Neural-network predictions for known or invented materials (not simulated directly).

Compound, Symmetry, Case, Functional, Remark, Result
triclinic Sr₂Bi₃V₃O₁₄, "P1̄, triclinic", -, ML-DFT-r2SCAN, -, hole mass 4.8 m_e
monolayer HfSe2 on Tl(10-10), -, -, ML-r2SCAN+rVV10, -, unrelaxed work of separation 0.48 J/m²
orthorhombic Ba₃SiS₅, "Pnma, orthorhombic", Ga_Si, "an ML model of the study of a defect (r2SCAN+rVV10, against HSE06's band edges, with one trapped carrier's self-interaction removed)", further charges may be stable, "defect's formation energy in mid-gap, under the growth that favours it -0.68 eV"
trigonal AlGa₉B₂N₁₂, "P3m1, trigonal", Hᵢ, ML-r2SCAN with HSE06 band edges, further charges may be stable, transition level above valence band (+1/0) 2.66 eV
monoclinic SrCd₂Te₂O₇, "C2, monoclinic", -, ML-DFT-r2SCAN, -, hole mass 3.17 m_e
"melt-quenched amorphous Ti–La–Nb–Ga–O (20.2 at.% Ti, 6.5 at.% La, 4.4 at.% Nb, 3.1 at.% Ga and 65.8 at.% O)", -, -, ML-r2SCAN+rVV10, a learned potential made the glass, formation energy -3.27 eV/atom
monoclinic Zr₈ScBe₄Cu₂Ir, "C2/m, monoclinic", (0 0 1) facet, ML-DFT-r2SCAN, -, work function 3.46 eV
orthorhombic La₆Au₅Sn, "Cmmm, orthorhombic", -, ML-DFT-r2SCAN, -, formation energy -0.84 eV per atom
orthorhombic Ca₈Ti₇Bi₁₄Os₂O₄₈, "Pnn2, orthorhombic", -, ML-DFT-r2SCAN, -, hole mass 8.3 m_e
monoclinic KLiV₂O₆, "C2/c, monoclinic", -, ML-DFT-r2SCAN, -, electron effective mass 7.4 electron masses
trigonal GeAs₂S, "P3̄m1, trigonal", (011̄1) facet, ML-r2SCAN+rVV10, -, surface energy 0.49 J/m²
Fm-3m Cu(111) on P63mc Al4SiC4(10-10), -, -, ML-r2SCAN+rVV10, this method failed a lab check, work of separation 2.47 J/m²
orthorhombic Hf₃Fe₆Ge₅, "Immm, orthorhombic", -, ML-DFT-r2SCAN, -, predicted band gap 0.00 eV
rhombohedral Zr₃Ni₈Zn, "R3m, rhombohedral", -, ML-DFT-r2SCAN, -, shear modulus 76 GPa
triclinic C₁₅H₁₂Cl₂As₂, "P1̄, triclinic", -, ML-DFT-HSE06, -, predicted band gap 4.00 eV
triclinic Cr(TeO₃)F, "P1̄, triclinic", T = 300 K, ML-r2SCAN+U, -, isotopically pure lattice thermal conductivity 8.6 W/(m K)
VPdPt6Se17, C2221, -, ML-PBEsol+SOC, -, phonon-limited resistivity at 300 K 94 μΩ cm
"melt-quenched amorphous Ba–Ga–Ti–O (22.2 at.% Ba, 12 at.% Ga, 8.5 at.% Ti and 57.3 at.% O)", -, -, ML-DFT-r2SCAN, a learned potential made the glass, static dielectric constant 14.3
tetragonal HfZr₂Te₃O₁₂, "P4/mmm, tetragonal", -, ML-r2SCAN and r2SCAN+rVV10, -, static dielectric constant 30.8
cubic ordered In₀.₂₅Al₀.₇₅P, "P4̄3m, cubic", Ru_Al, "an ML model of the study of a defect (r2SCAN, against HSE06's band edges)", further charges may be stable, "defect's formation energy in mid-gap, under the growth that favours it 2.59 eV"
orthorhombic strontium pyroantimonate (Sr₂Sb₂O₇), "Imma, orthorhombic", -, ML-DFT-r2SCAN, without LO-TO splitting, highest zone-center phonon 795 cm⁻¹
trigonal Na₆Ca₃Br₁₄, "P3, trigonal", -, ML-r2SCAN+U+rVV10, -, electron effective mass 5.2 electron masses
LaNiSe2, P21/c, -, ML-r2SCAN+rVV10, -, electron effective mass 1.72 electron masses
monoclinic ordered ZrGe₀.₁₂₅Si₀.₈₇₅, "Pm, monoclinic", -, ML-DFT-r2SCAN, without LO-TO splitting, highest zone-center phonon 417 cm⁻¹
"melt-quenched amorphous Si–Ta–O–N (20.8 at.% Si, 13.8 at.% Ta, 43.8 at.% O and 21.6 at.% N)", -, -, ML-DFT-r2SCAN, a learned potential made the glass, predicted gap with tail states 2.43 eV
"melt-quenched amorphous Ti–In–Sn–Si–O (19.7 at.% Ti, 7.6 at.% In, 4.2 at.% Sn, 3.1 at.% Si and 65.4 at.% O)", -, -, ML-r2SCAN+rVV10, a learned potential made the glass, density 4.78 g/cm³
crystalline Ca/a-Al₂O₃, -, -, ML-DFT-r2SCAN, a learned potential made the glass, unrelaxed work of separation 3.02 J/m²
triclinic BaY₂Pb₂O₇F₂, "P1̄, triclinic", -, ML-DFT-r2SCAN, without LO-TO splitting, highest zone-center phonon 614 cm⁻¹
crystalline Nb₃ZrN₄/a-ZrO₂, -, -, ML-DFT-r2SCAN, a learned potential made the glass, unrelaxed work of separation 2.32 J/m²
hexagonal La₃ZnAlS₇, "P6₃, hexagonal", Si_Al, ML-r2SCAN with HSE06 band edges, further charges may be stable, transition level above valence band (+1/0) 2.70 eV
orthorhombic Sr₂CoTe₆, "Pnma, orthorhombic", (1 0 2) facet, ML-r2SCAN+rVV10, -, work function 4.53 eV
Cs2MgCl4, Fd-3m, -, "ML-r2SCAN+rVV10, quasi-harmonic to first order", -, mean linear thermal expansion at 300 K by r2SCAN 29.3 10⁻⁶/K